crystal, symmetry, theory, estimated energy band gap [eV]
Sr8Al2Bi2Ir2Rh7, P63/mmc, ML-r2SCAN meta-GGA, 0.00